About these data: all values are estimated by a machine-learned model of the named method and are neither calculated nor measured. Some random noise has been added.

Question: For an extra N atom between lattice sites in the first coordination shell of an extra H atom between lattice sites in TiO2 (I41/amd), what is the binding energy (neutral pair relative to its separate neutral parts, positive if bound) in ML-estimated HSE06? Answer: 2.9 eV.
Entry for Al substituting for Si at the plane of contact between Mo3Ga (relaxed from COD 4003990) and Si(110) (remark: an idealized interface): ML-estimated r2SCAN segregation energy (best interface site versus semiconductor bulk, negative values favour pile-up) = -1.8 eV.
For reference, the ML-estimated r2SCAN impurity-modified work of separation for Al(111) on fluorite-type SrF2(110) with Cr at 0.45 monolayer coverage where the two meet (remark: not checked against measurements) is about 0.1 J/m2.
The value we adopt for the ML-estimated HSE06 pair binding strength (energy by which the neutral pair lies below its separate neutral constituents) of a single W interstitial paired with a substitutional B atom at nearest-neighbour distance in C (Fd-3m) is 5.3 eV.
As for the In-on-Si substitution located at the Si(110)/La boundary (remark: an idealized interface), the interfacial segregation energy (energy at the preferred interface site, taking the semiconductor interior as zero) with ML-estimated r2SCAN comes out at about -1.88 eV.
Density functional theory with ML-estimated r2SCAN puts the best-site segregation energy (interface minus semiconductor interior) for Pt at an interstitial site where Mo meets Si(110) (remark: an idealized interface) at -2.8 eV.
The ML-estimated HSE06 result for the incremental binding energy (separate cluster and interstitial minus the combined complex, all neutral) of the O_i defect trapped by a vacant site bordered by two Bi in substitutional positions in Si (Fd-3m) is 2.2 eV.
ML-estimated HSE06 binding energy (separated minus paired, all defects neutral) for an extra Na atom between lattice sites in the first coordination shell of Sc at an interstitial site in silicon: 0.85 eV.
System: a defect pair in silicon with As substituting for Si next to the S_i defect; functional: ML-estimated HSE06; complex binding energy (sum of the two neutral formation energies minus that of the neutral pair): 0.47 eV.
In the ML-estimated r2SCAN+rVV10 description of the interface between TiN(001) and FeB-type TiB(210) containing 6.4e14 N atoms per square centimetre (remark: this method has passed no lab check, and failed one on pairs that react), the interfacial work of separation is 0.41 J/m2.
Result for the Cu_i defect captured by a single O vacancy in tetragonal SrTiO3, ML-estimated HSE06 level, association energy (energy released on pairing, with all species neutral): 1.43 eV.
If ML-estimated r2SCAN is used for Ag(111) on Ti-ended 211 MAX-type Ti2SC(0001) with an amount of C equivalent to 1/4 ML between them (remark: not checked against measurements), the resulting relaxed separation energy per unit area is 2.27 J/m2.
In the case of the Ta interstitial at the SiGe(110) face beneath a layer of Pd (remark: an idealized interface), the interfacial segregation energy from ML-estimated r2SCAN is about -3.42 eV.
The table lists the ML-estimated HSE06 defect binding energy (pair and separate parts all uncharged, positive means bound) for Pt at a site normally held by W immediately neighbouring an added Mo atom on top of the layer in monolayer WSe2 as about 3.5 eV.
We report the ML-estimated r2SCAN relaxed work of separation for NiAl(110)/rutile-type MgF2(110) with 1.3e15 Mn atoms per square centimetre between film and substrate (remark: not checked against measurements) as 0.48 J/m².
Going by ML-estimated HSE06, the pair binding strength (energy by which the neutral pair lies below its separate neutral constituents) for a complex of Se occupying one S site and an extra Li atom between lattice sites at nearest-neighbour separation in bulk 2H-WS2 should be 0.33 eV.
The table lists the ML-estimated r2SCAN interface segregation energy (lowest-energy interface site minus semiconductor bulk site) for In occupying one Ge site where TaSi2 meets Ge(110) (remark: an idealized interface) as -0.77 eV.
The value we adopt for the ML-estimated HSE06 total binding energy of the vacancy-dopant cluster PAl3V in germanium (remark: all defects neutral) is about 2.64 eV.
